Surrogate-model predictions for known or invented materials (not calculations).

We ran ML-DFT-r2SCAN on La₂Fe₅Al₅ (space group Pmmm, no. 47) and found that its shear modulus is 58 GPa.